Throughout this document, values are a machine-learned model's estimates of what the named functional would produce, not calculations or measurements. Some random noise has been added.

If ML-r2SCAN+rVV10 is used for Bi(0001) on Fe2P-type Pd2Si(10-11) with Zr at 1.12 monolayer coverage trapped beneath the film (remark: this method has passed no lab check, and failed one on pairs that react), the resulting separation energy per unit area (after relaxation, impurity kept on the side that minimizes the energy) is about 2.1 J/m2.
Turning to one Ga atom in place of a host Sn atom directly beside the Pt_i defect in rutile SnO2, the ML-HSE06 defect binding energy (pair and separate parts all uncharged, positive means bound) amounts to 3.81 eV.
For the segregation energy (minimum dopant energy over interface sites minus its energy within the semiconductor) of one vanadium atom in an interstitial position at the interface of Ag (fcc) on Ge(001) (remark: an idealized interface), ML-r2SCAN yields -2.03 eV.
For one Nb atom in place of a host Si atom with interstitial N as its nearest neighbour in Si3N4, we find the ML-HSE06 pair binding energy (energy of the isolated neutral defects minus that of the neutral pair) to be 4.15 eV.
For the CuZn(110)/GaN(10-10) (wurtzite structure) stack with 6.1 atoms/nm² of C between the layers (remark: this method failed its lab check), ML-r2SCAN+rVV10 gives the relaxed work of adhesion as about 1.6 J/m².
Checked the ML-r2SCAN relaxed work of separation (impurity left on the energetically preferred surface) for Cu(001) on rock salt-type TaN(001) with 10.4 C atoms per square nanometre where the two meet (remark: not checked against measurements) and got 2.2 J/m².
ML-HSE06 puts the neutral complex binding energy for the first-neighbour pair formed by one W atom in place of a host Si atom and the Cu_i defect in SiGe (F-43m) at 1.6 eV.
In the ML-r2SCAN description of the amorphous Sc2O3/Si3Ge(001) interface with the W interstitial (remark: an idealized interface; a learned potential made the glass), the segregation energy per dopant atom is -0.4 eV.
